Estimates for ideal, clean interfaces

Calculations on AlO₂H(100) [Pnma] deposited on ThSe₂(101) [Pnma] with ML-r2SCAN+rVV10 yield a work of interfacial separation of 0.57 J m-2.

Calculations on AcH₂(110) [Fm3̄m] deposited on TiS₂(0001) [P3̄m1] with ML-r2SCAN+rVV10 (remark: this method failed a lab check: work of separation) yield a work of interfacial separation of 1.75 J m-2.

With ML-r2SCAN+rVV10, we obtain for YH₂(110) [Fm3̄m] deposited on Nb₃B₂(110) [P4/mbm] a work of interfacial separation of 2.49 J m-2.

Calculations on TiRe(111) [Pm3̄m] deposited on CdCl₂(0001) [R3̄m] with ML-r2SCAN+rVV10 (remark: this method failed a lab check: work of separation) yield a work of interfacial separation of 0.57 J m-2.

Calculations on a Sr(001)/B-terminated VB₂(0001) stack with ML-r2SCAN+rVV10 (remark: this method has passed no lab check, and failed one on pairs that react) yield a work of separation (WoS) of 2.61 J m-2.

With ML-r2SCAN+rVV10, we obtain for CaSb₂O₆(101̄2) [P3̄1m] deposited on BeSe(100) [F4̄3m] a work of interfacial separation of 2.11 J m-2.

With ML-r2SCAN+rVV10, we obtain for Sb₂Se₃(100) [Pnma] deposited on KH(110) [Fm3̄m] a work of interfacial separation of 0.52 J m-2.

With ML-r2SCAN+rVV10, we obtain for Ir(001) on SiO2(001) (α-cristobalite structure) (remark: this method failed a lab check: a work of adhesion's change between two substrates) a work of separation (WoS) of 2.14 J m-2.